Formula & Symmetry & Theory & Estimated band gap [eV] \\
\hline
Y5Al6C9 & R-3m & ML-r2SCAN & 0.00 \\
nickel copper oxide Ni$_2$CuO$_4$ & Fd-3m & ML-r2SCAN & 0.00 \\